Compound	Symmetry	System	Theory	Remark	Result
BaF4Ni	Cmmm	-	ML-r2SCAN+U	-	conduction-band effective mass 10.2 mₑ
crystalline Zn3NbN4 electrode on HfSiO4	-	-	ML-r²SCAN	a learned potential made the glass; this method failed a lab check	metal gate effective work function 4.32 eV
Si0.68Nb0.2B0.12OxNy glass (N/(N+O) = 0.85)	-	-	ML-r²SCAN	a learned potential made the glass	low-frequency dielectric constant 10.9
InS	R-3m	-	ML-r2SCAN+rVV10	-	enthalpy of formation -0.69 eV/atom
Ta2O5-SiO2-Y2O3 glass (35.4 mol% Ta2O5 and 18.5 mol% Y2O3, balance SiO2)	-	-	ML-r2SCAN+rVV10	a learned potential made the glass	ΔEf -3.21 eV/atom
B5BrMg8N10	Imma	B vacancy	ML-r2SCAN with HSE06 band edges	further charges may be stable	acceptor level (0/−) above Ev 3.23 eV
ordered GeTe0.5Se0.5	Pm	-	ML-r²SCAN	without LO-TO splitting	maximum zone-center phonon frequency (no LO-TO splitting) 177 cm⁻¹
ScNb6Cu3NiAu	Amm2	(102) surface	ML-r²SCAN	-	work function φ 3.97 eV